A fitted model's guesses for materials that may not exist.

Task: estimate the ML-r2SCAN result for the Zr-Co-Sn compound Zr₂Co₂Sn [#65].
Answer: ΔH_f -0.3 eV/atom

Q: What does ML-HSE06 give for glassy Ge₁₄Si₁₉As₂₁Te₃₈Se₈ (at.%) (remark: a learned potential made the glass)?
A: The estimated band gap excluding tail states is 1.6 eV.

Q: What does ML-r2SCAN give for the (100) surface of Ca-Ni compound Ca₂Ni [#62]?
A: The work function Φ is 2.6 eV.

Q: What does ML-r2SCAN give for the Sc-Mg-In compound Sc₂MgIn₃ [#65]?
A: The bulk elastic modulus is 66 GPa.